# ML estimates for materials that may not exist

When La₂Mg₂S₃ in C2/m is calculated with ML-r2SCAN, the interband ε_2 at 1 eV is 16.
We ran ML-r2SCAN on Cr₃S in I4/mmm and found that its interband ε_2 at 1 eV is 27.
We ran ML-r2SCAN on Zr₂Ni₂Bi in P4/mbm and found that its interband ε_2 at 1 eV is 42.
When Pt2Sn in Pnma is calculated with ML-r2SCAN, the interband ε_2 at 1 eV is 32.
We ran ML-r2SCAN on La₂Cu₃AgGa₄ in P-4m2 and found that its interband ε_2 at 1 eV is 29.
When TaIr₂GaN in P4/mmm is calculated with ML-r2SCAN, the interband ε_2 at 1 eV is 18.
We ran ML-r2SCAN on ZrPd₆Mg₅ in Cmmm and found that its interband ε_2 at 1 eV is 30.
We ran ML-r2SCAN on SrRhGe₃ in I4mm and found that its interband ε_2 at 1 eV is 50.
We ran ML-r2SCAN on K₇As in Fm-3m and found that its interband ε_2 at 1 eV is 6.
We ran ML-r2SCAN on MgNi₆Ga₈ in R-3 and found that its interband ε_2 at 1 eV is 17.
When Ba2Au3InSn4 in P-4m2 is calculated with ML-r2SCAN, the interband ε_2 at 1 eV is 20.
We ran ML-r²SCAN+rVV10 on PaCo2Os3Rh in P-1 and found that its interband ε_2 at 1 eV is 61.
When WZn₇ in Fm-3m is calculated with ML-r2SCAN, the interband ε_2 at 1 eV is 22.
We ran ML-r²SCAN+rVV10 on Sr₉Bi₃O₂ in P-3m1 and found that its interband ε_2 at 1 eV is 11.
We ran ML-r2SCAN on ordered Ti₀.₅Hf₀.₅AgSb in P3m1 and found that its interband ε_2 at 1 eV is 27.
We ran ML-r2SCAN on RhPtB₄ in Immm and found that its interband ε_2 at 1 eV is 19.